Machine-learning estimates, not calculations

formula  case  theory  result
zinc oxide (ZnO)  pair made of a germanium atom occupying a zinc lattice site and a magnesium atom occupying a zinc lattice site (Ge(Zn)–Mg(Zn))  ML-HSE06  binding energy E_b for Ge(Zn)^{2+} + Mg(Zn)^{0} ⇌ (Ge(Zn)-Mg(Zn))^{2+} (positive if bound) 0 eV
gallium arsenide (GaAs)  pair made of a tellurium atom occupying an arsenic lattice site and a gallium self-interstitial (Te(As)–Ga(i))  ML-predicted HSE06  binding energy E_b for p-type limit, E_F = E_v (positive if bound) -1.06 eV